Values estimated by a neural network (not first-principles results).

[ML-HSE06 + SOC] In₀.₁₂₅Al₀.₃₁₂₅Ga₀.₅₆₂₅N/AlₓGa₁₋ₓN (x = 0.4375) interface (substrate: ZnO(101̄0)) (remark: this method failed a lab check): CBM of Al₀.₄₃₇₅Ga₀.₅₆₂₅N relative to In₀.₁₂₅Al₀.₃₁₂₅Ga₀.₅₆₂₅N = 0.42 eV
[ML-r²SCAN+rVV10] K₃Mn₂S₄ in No. 15, (100) face: surface energy = 0.38 J m-2